Estimated by a model fitted to DFT

{"formula": "rutile SnO2", "case": "Na-on-Sn substitution next to a Fe-on-Sn substitution", "xc": "ML-HSE06", "remark": "shallow levels aren't counted", "E(2+/1+) - E_VBM [eV]": 0.05}
{"formula": "wurtzite ZnO", "sg": "P63mc", "case": "C interstitial next to a Ta-on-Zn substitution", "xc": "ML-estimated HSE06", "pairing energy for Ta_Zn•• + C_i× → (Ta_Zn-C_i)•• (positive means attraction) [eV]": 0.56}
{"formula": "HfZrO4", "sg": "Pc", "case": "C on Zr's site next to La on Hf's site, an ordered alloy", "xc": "ML-estimated HSE06", "remark": "shallow levels aren't counted", "E_CBM - E(0/1−) [eV]": 4.42}
{"formula": "wurtzite GaN", "sg": "P63mc", "case": "Cu on Ga's site next to S on N's site", "xc": "estimated HSE06", "pairing energy for Cu_Ga× + S_N• → (Cu_Ga-S_N)• (positive means attraction) [eV]": 0.54}
{"formula": "monoclinic HfO2", "case": "Li-on-Hf substitution next to a F-on-O substitution", "xc": "ML-HSE06", "remark": "shallow levels aren't counted", "E(2+/1+) - E_VBM [eV]": 0.28}
{"formula": "θ-Al2O3", "sg": "C2/m", "case": "Li interstitial next to a B-on-Al substitution", "xc": "surrogate HSE06", "pairing energy for neutral defects (positive means attraction) [eV]": 0.85}
{"formula": "C", "sg": "Fd-3m", "case": "Cu interstitial next to B on a lattice site", "xc": "ML-predicted HSE06", "pairing energy for E_F at the VBM (positive means attraction) [eV]": 1.64}
{"formula": "zinc-blende ZnSe", "sg": "F-43m", "case": "C on Se's site next to Cl on Se's site", "xc": "ML-estimated HSE06", "pairing energy for E_F at the CBM (positive means attraction) [eV]": 0.86}
{"formula": "bixbyite In2O3", "case": "K interstitial next to an As-on-In substitution", "xc": "ML-predicted HSE06", "pairing energy for Fermi level at the host's own trapped hole's level (positive means attraction) [eV]": -0.37}
{"formula": "SiC", "sg": "P63mc", "case": "vacancy-assisted diffusion of substitutional Au on Si sites, 4H, -1 charge state", "xc": "surrogate r2SCAN", "migration barrier [eV]": 4.03}
{"formula": "quartz (SiO2)", "sg": "P3221", "case": "O antisite on the Si site next to a Cd-on-Si substitution", "xc": "estimated HSE06", "remark": "shallow levels aren't counted", "acceptor ionization energy (0/1−) [eV]": 2.45}
{"formula": "wurtzite AlN", "case": "Na interstitial next to a Nb-on-Al substitution", "xc": "ML-HSE06", "pairing energy for Nb_Al• + Na_i• → (Nb_Al-Na_i)•• (positive means attraction) [eV]": -0.26}
{"formula": "rhombohedral LaAlO3", "case": "H interstitial next to a Ga-on-La substitution", "xc": "ML-HSE06", "pairing energy for Ga_La• + H_i• → (Ga_La-H_i)•• (positive means attraction) [eV]": 0.63}
{"formula": "zinc-blende GaAs", "sg": "F-43m", "case": "As on Ga's site next to a vacancy of Ga", "xc": "ML-predicted HSE06", "remark": "shallow levels aren't counted", "acceptor ionization energy (0/1−) [eV]": 0.38}
{"formula": "beryllium oxide BeO", "sg": "P63mc", "case": "interstitial Sc (Sc_i) diffusion, wurtzite, +1 charge state", "xc": "ML-estimated HSE06", "migration barrier [eV]": 1.18}
{"formula": "monoclinic ZrO2", "sg": "P21/c", "case": "Li interstitial next to a Na-on-Zr substitution", "xc": "estimated HSE06", "remark": "shallow levels aren't counted", "E(2+/0) - E_VBM [eV]": 0.49}
{"formula": "Ga2O3", "sg": "C2/m", "case": "As migration by the interstitial mechanism, β-phase, charge +1", "xc": "surrogate r2SCAN", "migration barrier [eV]": 0.51}
{"formula": "magnesium oxide MgO", "sg": "Fm-3m", "case": "vacancy-assisted diffusion of substitutional As on O sites, rock-salt, +1 charge state", "xc": "ML-estimated HSE06", "migration barrier [eV]": 3.44}